Estimated by a model fitted to DFT

Formula & Symmetry & Case & Theory & Remark & Result \\
\hline
wurtzite GaN & P6$_3$mc & $\mathrm{Na_{Ga}}$–$\mathrm{V_{N}}$ complex & ML-estimated HSE06 & - & association energy for neutral defects (positive = bound) 4.78 eV \\
3C-CSi & F$\bar{4}$3m & $\mathrm{Be_{Si}}$–$\mathrm{Ge_{Si}}$ complex & ML-HSE06 & shallow levels aren't counted & (0/-) CTL above the VBM 0.42 eV \\
Ga2O3 & C2/m & Fe migration by the interstitial mechanism, β-phase, charge +4 & surrogate r²SCAN & - & migration barrier 0.98 eV \\
InGaZnO$_{4}$ & P2/m & K substituting for Zn complexed with K substituting for Zn, ordered mixed crystal & ML-estimated HSE06 & - & association energy for $\mathrm{K_{Zn}}^{-}$ + $\mathrm{K_{Zn}}^{0}$ ⇌ ($\mathrm{K_{Zn}}$-$\mathrm{K_{Zn}}$)$^{-}$ (positive = bound) 0.34 eV \\